Pd5B2/BeTe(110) stack | ML-r²SCAN | specific interfacial energy 0.77 J/m2
Y5Ge3/Cd2SeTe(001) stack | ML-r²SCAN | specific interfacial energy -1.30 J/m2